Machine-learning estimates, not calculations

baddeleyite (ZrO2), Cl-S pair (Cl_O–S_O)
functional: surrogate HSE
binding energy Eb for Cl_O[−1] + S_O[0] ⇌ (Cl_O-S_O)[−1] (positive means attraction): 0.5 eV

monoclinic HfO2 [P21/c], As-Li pair (As_Hf–Li_i)
functional: ML-predicted HSE
binding energy Eb for As_Hf[+1] + Li_i[+1] ⇌ (As_Hf-Li_i)[+2] (positive means attraction): 0.25 eV

theta-Al2O3 [C2/m], K on Al's site next to Mg on Al's site
functional: ML-HSE
binding energy Eb for neutral defects (positive means attraction): 0.96 eV

4H-SiC [P63mc], Ge on C's site next to Nb on C's site
functional: ML-HSE
binding energy Eb for Ge_C[0] + Nb_C[−1] ⇌ (Ge_C-Nb_C)[−1] (positive means attraction): 0.02 eV

wurtzite GaN [P63mc], Lu on Ga's site next to interstitial H
functional: estimated HSE
binding energy Eb for Lu_Ga[0] + H_i[+1] ⇌ (Lu_Ga-H_i)[+1] (positive means attraction): 0.52 eV

Ge, Si-Sn pair (Si_Ge–Sn_Ge)
functional: ML-estimated HSE
binding energy Eb for Fermi energy at the conduction band edge (positive means attraction): 0.01 eV

α-quartz SiO2 [P3221], C-Cr pair (C_Si–Cr_i)
functional: ML-HSE
binding energy Eb for Fermi energy at mid-gap (positive means attraction): 1.08 eV

InGaZnO4 [P2/m], W-W pair (W_In–W_In), alloy in an ordered configuration
functional: ML-estimated HSE
binding energy Eb for W_In[+1] + W_In[+1] ⇌ (W_In-W_In)[+2] (positive means attraction): -0.06 eV